Surrogate-model predictions for known or invented materials (not first-principles results):

formula & symmetry & functional & maximum g_33 over all directions [mV m/N] \\
\hline
CuFeY₄S₈ & F4̄3m, cubic & ML-r2SCAN+U and HSE06 & 13 \\
BaSiB₂S₆ & P1, triclinic & ML-DFT (r2SCAN) & 86 \\
Sr₂YGaS₅ & Pm, monoclinic & ML-r2SCAN+rVV10 and r2SCAN & 46 \\
ordered MgSiAs₀.₅Sb₁.₅ & C2, monoclinic & ML-DFT (r2SCAN) & 12 \\